hexagonal TmPdSn (space group P6̄2m) was studied in ML-r²SCAN, where its rms band velocity at the Fermi level equals 5.11 ×10⁵ m/s.
orthorhombic ScCoIr₂Mg₂ (space group Cmmm) was studied in ML-r²SCAN, where its rms band velocity at the Fermi level equals 4.58 ×10⁵ m/s.
Sc4Cu5Sb8 (space group P4mm) was studied in ML-r²SCAN, where its rms band velocity at the Fermi level equals 7.22 ×10⁵ m/s.
orthorhombic BaY₂Rh (space group Cmcm) was studied in ML-r²SCAN, where its rms band velocity at the Fermi level equals 2.92 ×10⁵ m/s.
orthorhombic AgOsP (space group Pnma) was studied in ML-r²SCAN, where its rms band velocity at the Fermi level equals 4.15 ×10⁵ m/s.
Within ML-r²SCAN, orthorhombic Sr₃Zn₉Ga₂ (space group Immm) is found to have an rms band velocity at the Fermi level of 5.97 ×10⁵ m/s.
Within ML-r²SCAN, tetragonal VCr₂ (space group I4/mmm) is found to have an rms band velocity at the Fermi level of 4.44 ×10⁵ m/s.
YTa2B5PtRh3 (space group P1) was studied in ML-r²SCAN, where its rms band velocity at the Fermi level equals 3.23 ×10⁵ m/s.